Estimates for ideal, clean interfaces

According to ML-predicted r²SCAN+rVV10, I4/mcm Mo5Ge3(100) on Fm-3m Pb(100) has a separation work of 1.62 J/m².

According to ML-predicted r²SCAN+rVV10, Fm-3m NiSi2(111) on P63mc GaN(0001)B (remark: this method failed a lab check: work of separation) has a separation work of 2.76 J/m².

At the ML-predicted r²SCAN+rVV10 level, a cubic CaS(100)/orthorhombic BaZnOS(010) stack shows a separation work of 0.51 J/m².

At the ML-predicted r²SCAN+rVV10 level, Sn(100) bonded to Hf-terminated SrHfO₃(010) (remark: this method failed a lab check: a work of adhesion's change between two substrates) shows an ideal work of separation (W_sep) of 0.71 J/m².

At the ML-predicted r²SCAN+rVV10 level, an orthorhombic Ba₃P₄(010)/tetragonal GdVO₄(100) stack shows a separation work of 0.8 J/m².

At the ML-predicted r²SCAN+rVV10 level, an orthorhombic ZrPtGe(001)/cubic LaNi₂(111) stack shows a separation work of 2.74 J/m².

At the ML-predicted r²SCAN+rVV10 level, Fm-3m Pt(110) on P21/c MoO2(10-1) shows a separation work of 2.14 J/m².

According to ML-predicted r²SCAN+rVV10, Au(111) bonded to Ta₂O₅(110) (remark: this method failed a lab check: a work of adhesion's change between two substrates) has an ideal work of separation (W_sep) of 0.73 J/m².

According to ML-predicted r²SCAN+rVV10, a cubic TiCoSb(110)/hexagonal BN(0001) stack has a separation work of 0.35 J/m².

According to ML-predicted r²SCAN+rVV10, a cubic ZnCr₂O₄(100)/orthorhombic SrHfO₃(010) stack has a separation work of 2.18 J/m².

At the ML-predicted r²SCAN+rVV10 level, a tetragonal BaNb₄O₆(100)/cubic Co₂FeAl(100) stack shows a separation work of 4.54 J/m².

According to ML-predicted r²SCAN+rVV10, Pm-3m RuAl(110) on Fd-3m PrMg2(110) has a separation work of 3.3 J/m².